Machine-learning estimates, not calculations

| Compound | Space group | System | Theory | Remark | Result |
|---|---|---|---|---|---|
| monoclinic ZrO2 | P21/c | Hf on Zr's site next to interstitial Li | surrogate hybrid DFT (HSE06) | - | binding energy for neutral pair from neutral constituents (positive = bound) 0.01 eV |
| 4H-silicon carbide | - | B_{C}–Ag_{Si} pair | surrogate hybrid DFT (HSE06) | shallow levels aren't counted | (0/−1) charge transition level above the VBM 1.19 eV |
| bixbyite yttrium oxide | - | gold interstitial migration, charge state +3 | ML-predicted DFT (r2SCAN) | - | migration barrier 1.6 eV |
| fcc platinum | - | vacancy-assisted diffusion of substitutional palladium on platinum sites | ML-predicted DFT (r2SCAN) | - | migration barrier 1.43 eV |